Rough figures, taken from calculations and perturbed at random.

With exchange and correlation described by approximate HSE06, the binding energy (positive if they attract) (between neutral defects) for a pair made of a carbon-for-nitrogen substitution and a carbon-for-nitrogen substitution in c-BN is 1.6 eV.
The entry for a pair made of an aluminum-for-gallium substitution and a beryllium-for-gallium substitution in wurtzite GaN (P6₃mc) records the approximate HSE06 binding energy (positive if they attract) (between neutral defects) as about -0.18 eV.
For In on Ga's site next to Sc on Ga's site in wurtzite GaN (P63mc), the binding energy (positive if they attract) (between neutral defects) at the approximate HSE06 level of theory is -0.24 eV.
The value we adopt for the approximate HSE06 binding energy (positive if they attract) (between neutral defects) of a pair made of a substitutional oxygen atom and a substitutional tin atom in cubic diamond (C) is 3.7 eV.
For a pair made of an aluminum-for-gallium substitution and a sulfur-for-oxygen substitution in monoclinic Ga₂O₃, the binding energy (positive if they attract) (between neutral defects) expected from approximate HSE06 is about 0.07 eV.
According to approximate HSE06, the binding energy (positive if they attract) (between neutral defects) for a pair made of a bromine-for-tellurium substitution and a vacancy on the cadmium sublattice in sphalerite-type CdTe equals 1.66 eV.
Note on a pair made of an oxygen-for-arsenic substitution and a tin-for-gallium substitution in ZB GaAs: binding energy (positive if they attract) (between neutral defects) with approximate HSE06 is 1.79 eV.
In the approximate HSE06 description of Sb on Si's site next to Te on Si's site in diamond cubic Si (Fd-3m), the binding energy (positive if they attract) (between neutral defects) is about 0.3 eV.
The binding energy (positive if they attract) (between neutral defects) that approximate HSE06 assigns to a pair made of a substitutional aluminum atom and a substitutional sulfur atom in diamond cubic Si (Fd3̄m) is 1.8 eV.
